Estimates, from a fitted model

Columns: ML-estimated E_g [eV]; ML-estimated bulk modulus K [GPa]; ML-estimated volume per atom [Å³]
ZnInBiTe4 [I-4], 0.75, 27, 32.9
MnSb2Te0.12Se3.88 [C2/m], 0.48, 29, 26.2
Ru0.9Ir0.1O2, 0.56, 280, 10.46
SrEr2S4, 2.98, 70, 23.9
CsCu3Bi2Br3, 1.27, 19, 29.0
Tl2SiSe3, 1.74, 21, 28.7
Sr2ScSbS6, 1.58, 56, 23.6
Zn0.05Ba0.95S [Fm-3m], 3.62, 48, 31.8
NaGa5Se8, 2.61, 35, 25.1
Sc0.98Ga0.02BO3, 6.24, 170, 9.98
As1.53Sb0.47Se2O [R-3m], 1.55, 28, 22.6
Rb3SBr [Pm-3m], 3.27, 15, 39.9
Dy4S4F3, 2.60, 110, 17.13
CsCd4Ga5Se12, 2.28, 32, 27.0
CsFeO2, 3.10, 59, 18.61
Sr3P2Te9, 1.08, 24, 33.3
In2BiBr9, 2.83, 14, 33.5
SrCuMn4O10, 1.20, 130, 11.24
Cs2Te0.25Se0.75Cl6, 2.78, 13, 30.4
CaW0.8Mo0.2O4, 4.39, 80, 12.99
Eu2ZnO4, 3.34, 130, 13.99
CdCs2Se8Si3, 2.83, 18, 30.5
Bi3OPb4Rb, 0.26, 33, 31.3
As2Pd3S8, 1.85, 18, 22.2